Neural-network predictions (not calculations)

Ba3GeTe4 (P4/m, no. 83) by ML-r²SCAN+rVV10 -> hole effective mass 1.4 m₀
melt-quenched amorphous Si–Ta–Sc–O (21.02 at.% Si, 9.87 at.% Ta, 0.96 at.% Sc and 68.15 at.% O) by ML-HSE06 (remark: a learned potential made the glass) -> predicted bandgap with tail states 5.2 eV
VTe2 contact to BiOI monolayer by ML-r²SCAN+rVV10 -> unrelaxed W_sep 0.2 J m-2
Hf5O2N (Cm, no. 8), (2 0 -3) surface plane by ML-r2SCAN -> γ_surf 1.9 J m-2
NdNbB2W2O13 (P-1) by ML-r2SCAN -> isotropic average of the lattice thermal conductivity tensor at 300 K without isotopic disorder (phonon Boltzmann equation, r2SCAN meta-GGA) 2.6 W m⁻¹ K⁻¹
RhTe2 contact to MoSSe monolayer (Se side down) by ML-r²SCAN+rVV10 -> unrelaxed W_sep 0.3 J m-2
cubic YNiBi(110)/orthorhombic CaTiO3(001) heterojunction by ML-r²SCAN+rVV10 with HSE06 band edges -> VBO (film − the substrate) 3.9 eV
LiTi4VO8 (C2/m) by ML-r²SCAN+U -> ΔEf -3.0 eV per atom